Estimates for ideal, clean interfaces

* Ti2Se(100) deposited on Mo(100): ML-predicted r2SCAN+rVV10 work of separation 3.98 J/m2
* HoHg(100) deposited on K3AuO(100): ML-predicted r2SCAN+rVV10 (remark: this method failed a lab check: work of separation) work of separation 1.29 J/m2
* LiCl(110) (rock salt type) covered by Pd(001): ML-predicted r2SCAN+rVV10 (remark: this method failed a lab check: a work of adhesion's change between two substrates) work of separation 0.76 J/m2
* Cmcm NiB(010) on Pm-3m PrB6(111): ML-predicted r2SCAN+rVV10 work of separation 2.05 J/m2
* Fd-3m MgCu2(100) on Fm-3m LaBi(100): ML-predicted r2SCAN+rVV10 work of separation 1.79 J/m2
* ThRh3(110) deposited on TiPtGe(100): ML-predicted r2SCAN+rVV10 (remark: this method failed a lab check: work of separation) work of separation 3.97 J/m2
* Fm-3m Ag(111) on P6/mmm YCu5(10-10): ML-predicted r2SCAN+rVV10 work of separation 2.36 J/m2
* P-3m1 HfSe2(0001) on Fdd2 Au2O3(010): ML-predicted r2SCAN+rVV10 work of separation 0.86 J/m2
* P4/mmm NbIr(100) on Pm-3m YbIn(110): ML-predicted r2SCAN+rVV10 work of separation 3.4 J/m2
* Pt2Ge(10-10) deposited on CdBr2(0001): ML-predicted r2SCAN+rVV10 (remark: this method failed a lab check: work of separation) work of separation 0.34 J/m2
* CuMnAs(100) deposited on fcc Co(111): ML-predicted r2SCAN+rVV10 work of separation 3.45 J/m2
* CaSnO3(001) (orthorhombic perovskite type) covered by Li(110): ML-predicted r2SCAN+rVV10 (remark: this method failed a lab check: a work of adhesion's change between two substrates) work of separation 3.05 J/m2